A fitted model's guesses for materials that may not exist (not first-principles results)

compound & functional & remark & work per unit area to separate the interface without relaxation [J/m²] \\
\hline
CoPt deposited on a-HfO$_{2}$ & ML-DFT (r2SCAN) & a learned potential made the glass & 1.79 \\
Tl$_{3}$Ni deposited on a-HfSiO$_{4}$ & ML-DFT (r2SCAN) & a learned potential made the glass & 0.25 \\
CoW on amorphous ZrO2 & ML-DFT (r2SCAN) & a learned potential made the glass & 2.94 \\
IrLu on amorphous ZrO2 & ML-DFT (r2SCAN) & a learned potential made the glass & 3.77 \\
Zn$_{3}$Cr deposited on a-Al$_{2}$O$_{3}$ & ML-DFT (r2SCAN) & a learned potential made the glass & 0.79 \\
ReFe deposited on a-Al$_{2}$O$_{3}$, interfacial oxygen 7 nm⁻² & ML-DFT (r2SCAN) & a learned potential made the glass & 1.69 \\
largely disordered AlBe deposited on a-HfO$_{2}$ & ML-DFT (r2SCAN) & a learned potential made the glass & 2.54 \\
In3Al on amorphous HfO2 & ML-DFT (r2SCAN) & a learned potential made the glass & 0.96 \\